Predictions of a model fitted to DFT for possibly hypothetical materials (not simulated directly).

[ML-r2SCAN+U] FeCo₃Sb₈O₂₄ in #156, at 300 K: median heat-carrier speed = 3.4 km/s
[ML-r2SCAN] CuAsSe₂ in #122, at 300 K: median heat-carrier speed = 1.8 km/s
[ML-r2SCAN+U] FeSnO(YO₃) in #62, at 300 K: median heat-carrier speed = 2.7 km/s
[ML-r2SCAN+U] FrPuO₄ in #123, at 300 K: median heat-carrier speed = 2.5 km/s
[ML-r2SCAN] In6MoO12 in R-3, at 300 K: median heat-carrier speed = 2.9 km/s
[ML-r2SCAN+rVV10] Ba₂Si₆SbS₉ in #10, at 300 K: median heat-carrier speed = 2.0 km/s
[ML-r2SCAN+U] LaNbO₄ in #141, at 300 K: median heat-carrier speed = 3.0 km/s
[ML-r2SCAN+rVV10] Cs₃Ba₆Mg₃CuHgSb₈ in #4, at 300 K: median heat-carrier speed = 1.5 km/s
[ML-r2SCAN+U] Mg₃FeCl₈ in #12, at 300 K: median heat-carrier speed = 2.5 km/s
[ML-r2SCAN] Sr₂MgTeO₆ in #14, at 300 K: median heat-carrier speed = 3.1 km/s
[ML-r2SCAN] Mg₂SnSiP₄ in #2, at 300 K: median heat-carrier speed = 3.1 km/s
[ML-r2SCAN] Nd3MnGaS7 in P63, at 300 K: median heat-carrier speed = 2.4 km/s
[ML-r2SCAN] Ti₆IrRuO₁₆ in #189, at 300 K: median heat-carrier speed = 3.8 km/s
[ML-r2SCAN] Sc₆TeO₁₂ in #148, at 300 K: median heat-carrier speed = 4.2 km/s
[ML-r2SCAN+rVV10] Li3SiTe3 in P-31m, at 300 K: median heat-carrier speed = 1.7 km/s
[ML-r2SCAN+rVV10] BaPO₃F in #14, at 300 K: median heat-carrier speed = 2.1 km/s
[ML-r2SCAN] CaYCuTeSe₂ in #63, at 300 K: median heat-carrier speed = 2.0 km/s
[ML-r2SCAN+rVV10] BiBr3 in P-31m, at 300 K: median heat-carrier speed = 1.06 km/s
[ML-r2SCAN+U] β-BaV₂(P₂O₇)₂, at 300 K: median heat-carrier speed = 2.7 km/s
[ML-r2SCAN+rVV10] LiHoSe₂ in #166, at 300 K: median heat-carrier speed = 2.0 km/s
[ML-r2SCAN+U] Li₂NiMn(PO₄)₂ in #11, at 300 K: median heat-carrier speed = 3.5 km/s
[ML-r2SCAN] Bi₂CaZrO₆ in #146, at 300 K: median heat-carrier speed = 2.2 km/s
[ML-r2SCAN] BaCrF₅ in #19, at 300 K: median heat-carrier speed = 2.0 km/s
[ML-r2SCAN+rVV10] CaSiAsP in #24, at 300 K: median heat-carrier speed = 2.4 km/s
[ML-r2SCAN+rVV10] CdHgGe2Bi2Te8 in P3, at 300 K: median heat-carrier speed = 1.21 km/s
[ML-r2SCAN+rVV10] ZnAsS₃ in #148, at 300 K: median heat-carrier speed = 2.7 km/s
[ML-r2SCAN] Zr₂Ti₃Si₅O₂₀ in #22, at 300 K: median heat-carrier speed = 3.8 km/s
[ML-r2SCAN] BaCr(SO₃)F₂ in #176, at 300 K: median heat-carrier speed = 2.1 km/s
[ML-r2SCAN] GePtTe in P21/c, at 300 K: median heat-carrier speed = 2.2 km/s
[ML-r2SCAN] BiScTeO₆ in #163, at 300 K: median heat-carrier speed = 2.3 km/s
[ML-r2SCAN+rVV10] Ga5Sb3S3 in Pmm2, at 300 K: median heat-carrier speed = 1.9 km/s
[ML-r2SCAN+U] TmAgW₂O₈ in #1, at 300 K: median heat-carrier speed = 2.0 km/s